Estimates for ideal, clean interfaces

| Compound | Functional | Remark | Interfacial work of separation [J m⁻²] |
|---|---|---|---|
| cubic NbO(110)/monoclinic SrBi2O4(100) interface | ML-r²SCAN+rVV10 | this method failed a lab check: work of separation | 1.1 |
| cubic TiIr3(110)/orthorhombic AlInN2(100) [wurtzite (11-20)] interface | ML-r²SCAN+rVV10 | this method failed a lab check: work of separation | 2.7 |
| body-centered cubic Na(110)/cubic YB6(110) interface | ML-r²SCAN+rVV10 | - | 1.6 |
| B2 PrHg(100)/full-Heusler Co2FeAl(110) interface | ML-r²SCAN+rVV10 | - | 3.1 |
| cubic HfRu(100)/SiO2(001) (P4_12_12) interface | ML-r²SCAN+rVV10 | this method failed a lab check: work of separation | 3 |
| I4/mcm Ir3Si(110) on P-6m2 LiPd(0001) | ML-r²SCAN+rVV10 | - | 3.6 |
| hexagonal MoP(0001)/orthorhombic perovskite NdRhO3(011) interface | ML-r²SCAN+rVV10 | this method failed a lab check: work of separation | 3.6 |
| trigonal Sc2C(01-11)/trigonal SrMg2N2(0001) interface | ML-r²SCAN+rVV10 | this method failed a lab check: work of separation | 1.8 |
| fcc Cu(100)/orthorhombic Rb2Se3(010) interface | ML-r²SCAN+rVV10 | this method failed a lab check: work of separation | 1 |
| hexagonal Ho(0001)/tetragonal Hf2Ge(112) interface | ML-r²SCAN+rVV10 | - | 3.1 |
| R-3 ZnSnF6(01-12) on Cmc21 Si2N2O(100) | ML-r²SCAN+rVV10 | - | 2.5 |
| cubic CaSe(100)/cubic VFeSb(110) interface | ML-r²SCAN+rVV10 | - | 0.9 |
| hexagonal Nb5N6(0001)/orthorhombic CoB(001) interface | ML-r²SCAN+rVV10 | - | 2.8 |
| monoclinic ZrTe3(001)/kesterite-type Cu2ZnGeTe4(001) interface | ML-r²SCAN+rVV10 | this method failed a lab check: work of separation | 0.3 |
| C49 ZrSi2(021)/tetragonal SnO2(100) interface | ML-r²SCAN+rVV10 | this method failed a lab check: work of separation | 2.1 |
| B2 SmRh(110)/cubic Ca3SnO(110) interface | ML-r²SCAN+rVV10 | this method failed a lab check: work of separation | 1.3 |